Surrogate-model predictions for real and hypothetical materials (not simulated directly)

rhombohedral Cs2O(0001) on a cubic SrO(100) substrate by ML-r2SCAN+rVV10 with HSE06 band edges → barrier height for holes going from Cs2O to SrO 2.48 eV
ZrO2 with a largely disordered AuHf metal gate by ML-r²SCAN (remark: a learned potential made the glass) → W_sep (unrelaxed) 4.09 J m⁻²
monolayer α-In2Se3 (tetrahedral In down) on 1T-TaS2 by ML-r2SCAN+rVV10 → Wad (unrelaxed) 0.25 J m⁻²
Ta(110) on MgWO4(010) (wolframite structure) by ML-r2SCAN+rVV10 (remark: this method failed a lab check) → interfacial work of separation 1.58 J m⁻²
glassy Ga–Sb–S (8 at.% Ga, 18 at.% Sb and 74 at.% S) by an ML model of a learned potential → density (d) 3.25 g/cm³
Sn8CoCa4(001) surface [Pmm2] by ML-r²SCAN → ΔE_NH3* (r2SCAN) -0.85 eV
amorphous W68B19Co13 by ML-r²SCAN (remark: a learned potential made the glass; the modulus is about 15% above a fully relaxed glass's) → E 248 GPa
Sr0.5Pb0.5SnO3/Ba0.5Ca0.5SnO3 on LaScO3(001) by an ML model of a dielectric-dependent hybrid+SOC (remark: this method failed a lab check) → barrier height for holes going from Sr0.5Pb0.5SnO3 to Ba0.5Ca0.5SnO3 1.14 eV